Estimates, from a fitted model

Columns: ML-estimated band-gap energy [electron volts]; ML-estimated atomic volume [Å³ per atom]
Hg2C2I4O3 (P21/c) is 2.6 28.0
Tl1.5Rb0.5GeTe3 is 0.63 33.6
CaW0.7Mo0.3O4 is 4.3 12.99
NaNdGa3.6B0.4S8 is 3.1 21.7
Na2Zn(SiS3)2 is 3.7 22.2
Ba2Eu0.7Er0.3Cl7 is 3.6 28.5
Sc2RhCl3 (R-3m) is 0.9 21.4
RbInSe3O8 is 4.5 16.44
Ga1.8Cu0.2S2.7 is 2.6 21.0
Sr12Ag3PSe4S12 is 2.5 25.4
CuIn0.9Al0.1Se2 is 1.1 24.0
HfHg3Se2Br6 is 2.4 30.3
MgSbO2Br is 3.7 18.46
Ba3Mg0.05Fe0.95S4Cl is 1.7 27.5
Ga0.17B0.83N is 5.4 8.18
Na2NiSn0.24Ge2.76S8 is 2.1 22.6